# A fitted model's guesses (not first-principles results)

Calculations on Fr2Cs2BrCl3 in P2_1, No. 4 with ML-r2SCAN+rVV10 (remark: without LO-TO splitting) yield a maximum zone-center phonon frequency (no LO-TO splitting) of 163 cm⁻¹.
With ML-r2SCAN with hybrid band edges, we obtain for an amorphous Nb2Ti2O9 gate dielectric on Ge (remark: a learned potential made the glass; this method failed a lab check) an electron injection barrier of 1.1 eV.
With ML-r2SCAN+U, we obtain for Fe4Ta2O9 (iron tantalum oxide) in C2, No. 5 (remark: without LO-TO splitting) a maximum zone-center phonon frequency (no LO-TO splitting) of 789 cm⁻¹.
With ML-DFT-r2SCAN, we obtain for La4CuAgP2 (lanthanum copper silver phosphide) in P-4m2, No. 115 a shear modulus μ of 24 GPa.
Calculations on monolayer SnSe2 on Nb(110) with ML-r2SCAN+rVV10 with HSE06 band edges (remark: this method failed a lab check) yield an electron Schottky barrier of 0.6 eV.
Calculations on Li3Nb3OS2F12 in Cmcm, No. 63 with ML-r2SCANh yield an ε(0) of 6.3.
Calculations on Li2Ca2SiTe in Pmc2_1, No. 26 (temperature: 300) with ML-DFT-r2SCAN yield an isotopically pure average lattice thermal conductivity at 300 K (r2SCAN, BTE) of 2.0 W m-1 K-1.
Calculations on Co2AsPSe6 in Pmn2_1, No. 31 with ML-r2SCAN+rVV10 yield a formation energy from the elements of -0.2 eV/atom.
Calculations on the (01-12) surface plane of K3LaAs2 (potassium lanthanum arsenide) in P-3m1, No. 164 with ML-DFT-r2SCAN yield a specific surface energy of 0.3 J/m².
Calculations on amorphous Ta0.86Ti0.09Nb0.05O2.455 with ML-DFT-r2SCAN (remark: a learned potential made the glass) yield an ε(0) of 20.
With ML-DFT-r2SCAN, we obtain for a TaHg7AuN14O46(001) slab in Cm, No. 8 an ionization energy of 7.5 eV.
With ML-DFT-r2SCAN, we obtain for CaTi(PO4)2 in C2/m, No. 12 (remark: without LO-TO splitting) a maximum zone-center phonon frequency (no LO-TO splitting) of 1200 cm⁻¹.